Estimated by a model fitted to DFT

{"compound": "AlB2-type YSi2(11-20) on an α-GaGeTe(0001) substrate", "method": "estimated r²SCAN+rVV10", "remark": "this method failed a lab check: work of separation", "work of separation [J/m²]": 0.52}
{"compound": "La(001)/ZrO2(101) (tetragonal zirconia structure)", "method": "estimated r²SCAN+rVV10", "remark": "this method failed a lab check: a work of adhesion's change between two substrates", "work of separation [J/m²]": 1.42}
{"compound": "face-centered cubic Ag(110) on a tetragonal V3B2(100) substrate", "method": "estimated r²SCAN+rVV10", "work of separation [J/m²]": 2.82}
{"compound": "cubic BN(110) on an orthorhombic Sn2S3(001) substrate", "method": "estimated r²SCAN+rVV10", "work of separation [J/m²]": 0.37}
{"compound": "orthorhombic Co2Si(100) on a cubic CuBr(100) substrate", "method": "estimated r²SCAN+rVV10", "remark": "this method failed a lab check: work of separation", "work of separation [J/m²]": 1.94}
{"compound": "Fe(110)/B-terminated ScB2(0001) (aluminium diboride structure)", "method": "estimated r²SCAN+rVV10", "remark": "this method has passed no lab check, and failed one on pairs that react", "work of separation [J/m²]": 5.5}
{"compound": "A15 Cr3Si(100) on a cubic NbN(100) substrate", "method": "estimated r²SCAN+rVV10", "work of separation [J/m²]": 4.05}
{"compound": "Fm-3m Pt(110) on Pm-3m ZrRu(100)", "method": "estimated r²SCAN+rVV10", "work of separation [J/m²]": 5.92}
{"compound": "hexagonal WN(0001) on an orthorhombic Pd2B(101) substrate", "method": "estimated r²SCAN+rVV10", "work of separation [J/m²]": 4.97}
{"compound": "tetragonal BaAu2O4(112) on a PbFCl-type BaHBr(001) substrate", "method": "estimated r²SCAN+rVV10", "work of separation [J/m²]": 0.97}
{"compound": "I4/mmm TiAl3(101) on P-421c Pd4S(001)", "method": "estimated r²SCAN+rVV10", "work of separation [J/m²]": 4.87}
{"compound": "monoclinic Pd7Se2(100) on a cubic LaRu2(111) substrate", "method": "estimated r²SCAN+rVV10", "work of separation [J/m²]": 3.47}
{"compound": "Pm-3m LaSn3(111) on Fm-3m Au(100)", "method": "estimated r²SCAN+rVV10", "work of separation [J/m²]": 2.18}
{"compound": "trigonal HfS2(0001) on a cubic BaF2(110) substrate", "method": "estimated r²SCAN+rVV10", "work of separation [J/m²]": 0.25}
{"compound": "monoclinic MoO2(010) on a tetragonal Mo5Si3(110) substrate", "method": "estimated r²SCAN+rVV10", "work of separation [J/m²]": 2.83}
{"compound": "cubic TiIr3(100) on a hexagonal ScB2(11-20) substrate", "method": "estimated r²SCAN+rVV10", "work of separation [J/m²]": 5.12}
{"compound": "Fd-3m TiW(111) [bcc (111)] on Pm-3m TmTl(100)", "method": "estimated r²SCAN+rVV10", "work of separation [J/m²]": 3.54}
{"compound": "Cmcm CaAg(010) on Fm-3m Rh(100)", "method": "estimated r²SCAN+rVV10", "work of separation [J/m²]": 2.89}
{"compound": "P21/m HfSe3(10-1) on Pnma Sr3GeO(100)", "method": "estimated r²SCAN+rVV10", "work of separation [J/m²]": 1.63}
{"compound": "cubic LaZn(110) on a tetragonal HfO2(101) substrate", "method": "estimated r²SCAN+rVV10", "remark": "this method failed a lab check: work of separation", "work of separation [J/m²]": 1.41}
{"compound": "cubic AuZn(110) on a cubic Laves phase HfMo2(100) substrate", "method": "estimated r²SCAN+rVV10", "work of separation [J/m²]": 3.77}
{"compound": "triclinic Te3SeO8(001) on a trigonal Er2O2Se(0001) substrate", "method": "estimated r²SCAN+rVV10", "work of separation [J/m²]": 0.59}
{"compound": "P4/nmm AcOCl(001) on P42/mnm CoF2(100)", "method": "estimated r²SCAN+rVV10", "work of separation [J/m²]": 0.87}
{"compound": "P4/nmm TaMoN(001) on P4132 Ta3Al2C(100)", "method": "estimated r²SCAN+rVV10", "work of separation [J/m²]": 3.27}